Estimated by a model fitted to DFT

Compound; Space group; System; Method; Result
4H-SiC; -; nearest-neighbour configuration of the Li interstitial and the Cl interstitial; estimated HSE06; binding energy (positive if they attract) (between neutral defects) 2.67 eV
polar orthorhombic HfO2; Pca21; complex of Be at a Hf site and a missing O atom; ML-predicted HSE06; binding energy (positive if they attract) (between neutral defects) 7.03 eV
monoclinic ZrO2; -; Ni_i defect with an extra H atom between lattice sites as its nearest neighbour; ML-predicted HSE06; binding energy (Fermi level at mid-gap) -0.06 eV